Surrogate-model predictions

[estimated r2SCAN+rVV10] Ru (10-10) [P63/mmc] on LaSeF (0001) [P63/mmc] (remark: this method failed a lab check: work of separation): ideal work of separation = 1.23 J/m²
[estimated r2SCAN+rVV10] YSe (100) [Fm-3m] on Cu3Al (021) [Pmmn]: ideal work of separation = 1.87 J/m²
[estimated r2SCAN+rVV10] In (001) [I4/mmm] on Nb (111) [Im-3m]: ideal work of separation = 2.88 J/m²
[estimated r2SCAN+rVV10] TbTe (100) [Fm-3m] on TaS2 (0001) [P63/mmc]: ideal work of separation = 1.34 J/m²
[estimated r2SCAN+rVV10] CsF (100) [Fm-3m] on TlAsS2 (001) [P21/c]: ideal work of separation = 0.3 J/m²
[estimated r2SCAN+rVV10] F-43m SiC(100) on P4mm PbTiO3(210): ideal work of separation = 3.78 J/m²
[estimated r2SCAN+rVV10] SrMg (110) [Pm-3m] on B6P (10-11) [R-3m] (remark: this method failed a lab check: work of separation): ideal work of separation = 2.41 J/m²
[estimated r2SCAN+rVV10] TiAlN2 (001) [P4/mmm] [rock salt (100)] on NdTe (100) [Fm-3m]: ideal work of separation = 1.06 J/m²
[estimated r2SCAN+rVV10] LaAlO3 (01-12) [R-3c] on Ca3Ti2O7 (100) [Cmc21]: ideal work of separation = 1.24 J/m²
[estimated r2SCAN+rVV10] Im-3m K(110) on Pnma CaTiO3(010) (remark: this method failed a lab check: work of separation): ideal work of separation = 1 J/m²
[estimated r2SCAN+rVV10] AlB2 (0001) [P6/mmm] on NaInS2 (10-14) [R-3m] (remark: this method failed a lab check: work of separation): ideal work of separation = 0.72 J/m²
[estimated r2SCAN+rVV10] ZrSi (010) [Cmcm] on CuAl2 (101) [I4/mcm]: ideal work of separation = 2.49 J/m²
[estimated r2SCAN+rVV10] Pm-3m YB6(111) on Pm-3m TbZn(110): ideal work of separation = 2.19 J/m²
[estimated r2SCAN+rVV10] Li (100) [Im-3m] on LuS (100) [Fm-3m]: ideal work of separation = 0.88 J/m²
[estimated r2SCAN+rVV10] Pt2Si3 (0001) [P63/mmc] on LiTl (100) [Pm-3m]: ideal work of separation = 2.05 J/m²
[estimated r2SCAN+rVV10] Pnma Nb2C(011) on C2/m BaBiO3(001) (remark: this method failed a lab check: work of separation): ideal work of separation = 4.09 J/m²
[estimated r2SCAN+rVV10] LaSb (100) [Fm-3m] on Te2SO7 (010) [Pmn21] (remark: this method failed a lab check: work of separation): ideal work of separation = 0.41 J/m²
[estimated r2SCAN+rVV10] MoO2 (100) [P42/mnm] on SiO2 (100) [P41212] (remark: this method failed a lab check: work of separation): ideal work of separation = 2.75 J/m²
[estimated r2SCAN+rVV10] CuPN2 (110) [I-42d] on Ba2TiO4 (001) [P21/c]: ideal work of separation = 1.37 J/m²
[estimated r2SCAN+rVV10] Ti2O (10-10) [P-3m1] on LaMg (111) [Pm-3m]: ideal work of separation = 2.85 J/m²
[estimated r2SCAN+rVV10] HfMo2 (110) [Fd-3m] on AgAlTe2 (110) [I-42d] (remark: this method failed a lab check: work of separation): ideal work of separation = 2.49 J/m²
[estimated r2SCAN+rVV10] Mo2N (100) (anti-anatase structure) with a Zr (0001) overlayer (remark: this method has passed no lab check, and failed one on pairs that react): ideal work of separation = 4.49 J/m²
[estimated r2SCAN+rVV10] ThSiO4 (110) [I41/amd] on ScVO4 (110) [I41/amd]: ideal work of separation = 1.65 J/m²
[estimated r2SCAN+rVV10] Ta2C (01-11) [P-3m1] on Sr2Si (001) [Pnma] (remark: this method failed a lab check: work of separation): ideal work of separation = 1.63 J/m²
[estimated r2SCAN+rVV10] P6/mmm TaB2(10-11) on Pnma FeB(110): ideal work of separation = 3.54 J/m²
[estimated r2SCAN+rVV10] P63/mmc Hf(10-10) on P-3m1 TiS2(0001) (remark: this method failed a lab check: work of separation): ideal work of separation = 2.86 J/m²
[estimated r2SCAN+rVV10] Nb (100) [Im-3m] on Co2MnSi (111) [Fm-3m]: ideal work of separation = 4.94 J/m²
[estimated r2SCAN+rVV10] Fm-3m KF(100) on C2/c BiVO4(010): ideal work of separation = 0.58 J/m²
[estimated r2SCAN+rVV10] MoP (10-11) [P-6m2] on BaTiO3 (100) [P4mm] (remark: this method failed a lab check: work of separation): ideal work of separation = 1.87 J/m²
[estimated r2SCAN+rVV10] GeO2 (0001) (quartz structure) with a Cd (0001) overlayer (remark: this method failed a lab check: a work of adhesion's change between two substrates): ideal work of separation = 0.42 J/m²
[estimated r2SCAN+rVV10] NiSi2 (110) [Fm-3m] on BaF2 (111) [Fm-3m] (remark: this method failed a lab check: work of separation): ideal work of separation = 0.39 J/m²
[estimated r2SCAN+rVV10] BP (100) [F-43m] on Ag2SiO3 (001) [P212121]: ideal work of separation = 3.03 J/m²